A neutral Se-site vacancy in Be₂SeO (space group I4̄2d) (Se-rich) was studied in ML-DFT (r2SCAN), where its ΔM_net equals 0.00 μ_B.
Within ML-DFT (r2SCAN), La₃In₂Au₃Al (space group Amm2) is found to have a bandgap calculated with spin–orbit coupling (SOC) of 0.00 eV.
Within ML-DFT (r2SCAN), Mg₂NiIr₃Sn₄ (space group P4̄m2) is found to have a spectral reflectance R(λ) at 633 nm of 58.1 %.
Within ML-DFT (r2SCAN), Hf₆Sc₃Nb₃Re₆Pd₂ (space group Imm2) is found to have a formation energy E_f calculated with spin–orbit coupling (SOC) of -0.43 eV atom⁻¹.
Within ML-hybrid DFT (HSE06), MnP4O11 (space group P21/c) is found to have a birefringence Δn of 0.022.
Within ML-DFT (r2SCAN), Sr3CaIrO6 (space group P6322) is found to have a Debye temperature from the mean phonon frequency of 546 K.
Within ML-DFT (r2SCAN), WCrNi₆ (space group P4/mmm) is found to have a transport spin polarization of 22 %.
S₂₂H₄₀N₄ (space group P31c) was studied in ML-hybrid DFT (HSE06), where its estimated min. direct gap equals 4.44 eV.